Compound  Symmetry  Method  Estimated energy gap [eV]
Zn₄SnP₂S₃  I4̄m2  ML-HSE  1.98
Bi₂SiSe₄  C2/m  ML-HSE  0.55
C₆H₇ClINO₄  P1̄  ML-HSE  4.09
BaZnAg  C2/m  ML-HSE  0.00
Ge₂N₃H  Cmc2₁  ML-QSGW  5.92
SnNi₂(P₂O₇)₂  P1  ML-HSE  5.13
ordered In₀.₅Al₀.₅Cl₂  P2₁/c  ML-HSE06+D3  4.99
HgCdAsBr  Pmma  ML-HSE  2.06
CuAlSi₂Se₆  C2  ML-HSE  2.44
SrMoON₂  Pmc2₁  ML-GW (G0W0@HSE06)  2.07
BaIn₄Te₇  R3m  ML-HSE  1.16
ordered Ba₀.₂₅Sr₀.₂₅Ca₀.₅Se  Imma  ML-HSE  2.82